Output of a DFT surrogate for materials that may not exist (not simulated directly).

According to ML-r²SCAN, the (112) surface of VLa3 (P4/mmm) has a workfunction of 2.87 eV.
At the ML-r²SCAN+rVV10 with HSE06 band edges level, Amm2 BaTiO3(100) on I4/mmm Na2HgO2(001), fit 3 shows an E<sub>v</sub>(film) - E<sub>v</sub>(substrate) of 0.08 eV.
At the ML-r²SCAN+rVV10 level, a (001)-oriented RbNaPbO<sub>3</sub> surface (P2<sub>1</sub>/m) shows a γ<sub>surf</sub> of 0.58 J/m2.
According to ML-r²SCAN+rVV10, amorphous germanium-silicon-selenium (18 at.% Ge, 32 at.% Si and 50 at.% Se) (remark: a learned potential made the glass) has a Young's modulus of elasticity of 28.6 GPa.
At the ML-r²SCAN level, cubic cadmium indium sulfide shows an electron effective mass m* of 0.175 m_e.
According to ML-r²SCAN+rVV10, a (111)-oriented GdBi<sub>2</sub>O<sub>4</sub>Cl surface (P2<sub>1</sub>) has a γ<sub>surf</sub> of 0.72 J/m2.
According to ML-r²SCAN+rVV10, cubic GaN(111)A covered by sillenite Bi<sub>12</sub>GeO<sub>20</sub>(110) (remark: this method failed a lab check) has a work of separation W<sub>sep</sub> of 2.34 J/m2.
According to ML-r²SCAN, Ca<sub>2</sub>BiInO<sub>6</sub> (R-3) has an electron effective mass m* of 0.42 m_e.